rhombohedral Tb6Mg2VZn6 in #166
functional: ML-r²SCAN
reflectivity (450 nm): 54.1 %

C2O2F2Br2 in P21/c
functional: ML-r2SCAN+rVV10
ρ_calc: 2.96 g cm⁻³